# Machine-learning estimates for possibly hypothetical materials

formula & symmetry & case & functional & remark & result \\
\hline
Zn(0001) in contact with scheelite-type PbWO4(101) & - & - & ML-r²SCAN+rVV10 with HSE06 band edges & - & n-type SBH 1.79 eV \\
SrSi8P3 & C2/m & - & ML-r2SCAN & - & modulus of rigidity 39.8 GPa \\
C5H10Cl3TiO2 & P-1 & - & ML-r²SCAN+rVV10 & - & electron effective mass 28 m_e \\
amorphous Sn48In32Ga20 oxide & - & - & ML-r²SCAN+rVV10 & a learned potential made the glass & density ρ 6.49 g/cc \\
barium calcium cadmium chloride BaCaCdCl6 & P-31c & - & ML-HSE06 & - & predicted energy band gap 5.86 eV \\
Ba4GeBi4 (210) surface & P42/nmc & - & ML-r²SCAN+rVV10 & - & surface energy σ 0.53 J/m² \\
Hf2Ni on top of Si(111), with interfacial O & - & - & ML-r²SCAN with HSE06 band edges & this method failed a lab check & n-type SBH 0.39 eV \\
β-AlGaO3/β-(AlxIn1−x)2O3 (x = 0.75) heterojunction on a (001) β-Al1.5In0.25Ga0.25O3 substrate & - & - & an ML model of a dielectric-dependent hybrid + spin-orbit coupling & this method failed a lab check & valence band lineup (first layer measured from the second layer) 0.05 eV \\
HfTi6N7 & R-3 & (02-21) surface & ML-r2SCAN & - & surface energy σ 1.81 J/m² \\
RhIr3Sb4Se4 & R3 & - & ML-r2SCAN & - & modulus of rigidity 87 GPa \\
lanthanum scandium sulfide La3ScS6 & R-3 & (3-2-12) facet, from the bulk band edges & ML-HSE06 & - & ionization energy 5.99 eV \\
intermetallic WIr2 (101) surface & Immm & - & ML-r2SCAN & - & surface energy σ 2.95 J/m² \\
thallium yttrium protactinium sulfide Tl3Y3PaS8 & R-3m & - & ML-r²SCAN+rVV10 & - & electron effective mass 1.31 m_e \\
C10H14O2 & P21 & - & ML-r2SCAN & - & predicted energy band gap 4.03 eV \\
SrMgTe2O7 & Ama2 & point defect Vac_Te & ML-DD-RSH-CAM & further charges may be stable & (+1/0) level relative to the valence band maximum 2.70 eV \\
beryllium cobalt rhodium oxide BeCoRhO4 & P4122 & Vac_Co migration, ion charge: 2, path: the easiest & ML-HSE06 on a learned potential's paths & - & migration barrier Em 1.45 eV \\